Calculated results with some random noise added

## HfO2 (Pca21), substitutional F on the O site paired with a single Y atom replacing Hf at nearest-neighbour distance
approximate HSE06 results
remark: the host may rearrange around Y_Hf(+1)
complex binding energy with E_F at the host's own trapped hole's level: -0.17 eV